Crystal, Symmetry, Functional, Remark, Highest Γ-point phonon frequency [1/cm]
Co2AsPO8, P-1, ML-r²SCAN+U, without LO-TO splitting, 1029
Pd4Sn9Ni4Ca3, I4mm, ML-DFT-r2SCAN, without LO-TO splitting, 237
GdAl2SiNi4, Fm-3m, ML-DFT-r2SCAN, without LO-TO splitting, 381
Sb2OSeS, C2/m, ML-r²SCAN+rVV10, without LO-TO splitting, 613
MgCdO2, Pna21, ML-DFT-HSE06, without LO-TO splitting, 575
PtZnSr2O6, C2/m, ML-DFT-r2SCAN, without LO-TO splitting, 698
Ti2Rb4IBr7F4, C2/m, ML-r²SCANh, without LO-TO splitting, 579
PInTi2O8, C2/c, ML-DFT-r2SCAN, without LO-TO splitting, 978
SnPtS4, C2/m, ML-r²SCAN+rVV10, without LO-TO splitting, 348
W3SnC, Pm-3m, ML-DFT-r2SCAN, without LO-TO splitting, 610
In2Ru, Fddd, ML-DFT-r2SCAN, without LO-TO splitting, 226
TiScSbO6, P321, ML-r²SCAN+rVV10, without LO-TO splitting, 765
CuNiVO4, P4122, ML-r²SCAN+U, without LO-TO splitting, 727
SnSiO3, C2/c, ML-DFT-r2SCAN, without LO-TO splitting, 1101
Al2NiSc, Cmcm, ML-DFT-r2SCAN, without LO-TO splitting, 370
Lu2CoS2O14W2, P-1, ML-r²SCAN+U, without LO-TO splitting, 1143